Predictions of a model fitted to DFT for materials that may not exist (not calculations).

With ML-r²SCAN, we obtain for Ce2MnSi2Ir (No. 1) an ε″ (interband, 1.25 eV) of 28.